ML estimates for materials that may not exist

When amorphous As60Si5Se15S20 is calculated with ML-r2SCAN+D3 (remark: a learned potential made the glass), the energy of formation is -0.03 eV atom⁻¹.

When melt-quenched amorphous germanium-silicon-arsenic-selenium (7 at.% Ge, 16 at.% Si, 32 at.% As and 45 at.% Se) is calculated with ML-r2SCAN+D3 (remark: a learned potential made the glass), the energy of formation is -0.15 eV atom⁻¹.

We ran ML-DFT-r2SCAN on melt-quenched amorphous Al$_{16.7}$Ga$_{16.3}$Ti$_{5.8}$O$_{61.2}$ (remark: a learned potential made the glass) and found that its energy of formation is -2.78 eV atom⁻¹.

We ran ML-DFT-r2SCAN on melt-quenched amorphous Si$_{21.6}$Ti$_{9.5}$Sc$_{2.7}$O$_{66.2}$ (remark: a learned potential made the glass) and found that its energy of formation is -3.00 eV atom⁻¹.

When melt-quenched amorphous arsenic-antimony-tellurium (10 at.% As, 18 at.% Sb and 72 at.% Te) is calculated with ML-r2SCAN+D3 (remark: a learned potential made the glass), the energy of formation is 0.06 eV atom⁻¹.

We ran ML-DFT-r2SCAN on amorphous Si47Y45Al8 oxynitride with 9% N (remark: a learned potential made the glass) and found that its energy of formation is -3.16 eV atom⁻¹.

We ran ML-DFT-r2SCAN on melt-quenched amorphous Al$_{13.7}$Si$_{8.9}$Ta$_{8.5}$Ti$_{3.1}$O$_{65.8}$ (remark: a learned potential made the glass) and found that its energy of formation is -3.01 eV atom⁻¹.

We ran ML-DFT-r2SCAN on amorphous Al-Si-O-N (cation ratio Al:Si = 55:45, N/(N+O) = 0.32) (remark: a learned potential made the glass) and found that its energy of formation is -2.35 eV atom⁻¹.